Crystal	Space group	Case	Theory	Migration barrier [eV]
Po1 Sn1	Fm-3m	vacancy-mediated Sn self-diffusion, path: the easiest	ML-r2SCAN on a learned potential's paths	1.14
Cu2NiSnTe4	I-42m	Cu migration by the vacancy mechanism, charge: 1, path: the easiest	ML-r2SCAN on a learned potential's paths	0.83
Be1 Pt2	I4/mmm	vacancy-mediated Pt self-diffusion, path: the easiest	ML-r2SCAN on a learned potential's paths	1.76
C4 Ti1 V3	Pm-3m	vacancy-mediated C self-diffusion, path: the easiest	ML-r2SCAN on a learned potential's paths	3.13
O2 Sn3	P2_1	vacancy-mediated O self-diffusion, path: the easiest	ML-r2SCAN on a learned potential's paths	1.06
C4 Mo1	Pnnm	vacancy-mediated C self-diffusion, path: the easiest	ML-r2SCAN on a learned potential's paths	1.40
Na2CuAuO4	P2/m	Cu migration by the vacancy mechanism, charge: 2, path: the easiest	ML-r2SCAN on a learned potential's paths	1.57
Mg4 S1 Te3	P-43m	vacancy-mediated Mg self-diffusion, ion charge: 2, path: the easiest	ML-HSE06 on a learned potential's paths	0.67
Ba5 Br11 Tl1	C2/m	vacancy-mediated Tl self-diffusion, ion charge: 1, path: the easiest	ML-HSE06 on a learned potential's paths	1.11
Co3 Cu2 In1	P4/mmm	Co diffusing interstitially, path: the easiest	ML-r2SCAN on a learned potential's paths	0.50
Cd7 Hg1 O8	F-43m	Cd diffusing interstitially, ion charge: 2, path: the easiest	ML-HSE06 on a learned potential's paths	0.50
Al2 O27 Sc10 Y6	Ia-3d	Y diffusing interstitially, ion charge: 3, path: the easiest	ML-HSE06 on a learned potential's paths	2.10
Al1 N1	F-43m	vacancy-mediated N self-diffusion, ion charge: -3, path: the easiest	ML-HSE06 on a learned potential's paths	3.14
Sr2MgSbAs	Cmc21	As migration by the vacancy mechanism, charge: -3, path: the easiest	ML-r2SCAN+rVV10 on a learned potential's paths	1.73
Y2Si2O7	P3	Y migration by the vacancy mechanism, charge: 3, path: the easiest	ML-r2SCAN on a learned potential's paths	2.28
O3 Si1 Zn1	R-3	vacancy-mediated Zn self-diffusion, ion charge: 2, path: the easiest	ML-r2SCAN on a learned potential's paths	0.50
CoFe2Te3	Pmmn	Te migration by the vacancy mechanism, charge: -2, path: the easiest	ML-HSE06 on a learned potential's paths	1.15
Co2Ti2O7	Fd-3m	O migration by the vacancy mechanism, charge: -2, path: the easiest	ML-HSE06 on a learned potential's paths	0.75
In1 Na1 O4 Sn1	Pmc2_1	vacancy-mediated O self-diffusion, ion charge: -2, path: the easiest	ML-r2SCAN on a learned potential's paths	0.83
La3Ge2	P4/mbm	La migration by the interstitial mechanism, path: the easiest	ML-r2SCAN on a learned potential's paths	0.24
O4 Pb1 Sn3	Pm-3m	O diffusing interstitially, path: the easiest	ML-r2SCAN+rVV10 on a learned potential's paths	0.61
Cu6 Nb1 Ta1 Te8	P-4m2	Nb diffusing interstitially, ion charge: 2, path: the easiest	ML-HSE06 on a learned potential's paths	1.14
Ag1 Sr2 Zn3	Pmm2	vacancy-mediated Zn self-diffusion, path: the easiest	ML-r2SCAN on a learned potential's paths	0.68
N1 Pr3 S3	Pnma	vacancy-mediated N self-diffusion, ion charge: -3, path: the easiest	ML-HSE06 on a learned potential's paths	1.42
Ca2 Cs1 P2 Rb1	P4mm	Ca diffusing interstitially, ion charge: 2, path: the easiest	ML-r2SCAN on a learned potential's paths	0.64
Ba8 Hf1 O24 Ti7	I4mm	vacancy-mediated Ba self-diffusion, ion charge: 2, path: the easiest	ML-r2SCAN on a learned potential's paths	4.46
F6 Ni1 Pd1	R-3	vacancy-mediated F self-diffusion, ion charge: -1, path: the easiest	ML-r2SCAN+U on a learned potential's paths	1.05
Zn5Si3	P63/mcm	Zn migration by the vacancy mechanism, path: the easiest	ML-r2SCAN on a learned potential's paths	0.43
Cu2 Ge1 S4 Zn1	I-42m	vacancy-mediated Cu self-diffusion, ion charge: 1, path: the easiest	ML-HSE06 on a learned potential's paths	1.04
Pd3 S12 Sn2 Ta2	P2/m	vacancy-mediated Sn self-diffusion, path: the easiest	ML-r2SCAN on a learned potential's paths	1.29
Al3 Co1 Cr2 S8	Imma	vacancy-mediated S self-diffusion, path: the easiest	ML-r2SCAN on a learned potential's paths	1.46
Bi1 Cs4 K2 P1	P-6m2	vacancy-mediated K self-diffusion, ion charge: 3, path: the easiest	ML-r2SCAN+rVV10 on a learned potential's paths	0.52